Output of a DFT surrogate

Task: estimate the ML-DFT (r2SCAN) result for Th6Co6Bi3Pt4 (P3m1).
Answer: predicted electronic band gap 0.00 eV

Task: estimate the ML-DFT (r2SCAN) result for Cu4Ni6Pd2N15 (P-6m2).
Answer: predicted electronic band gap 0.00 eV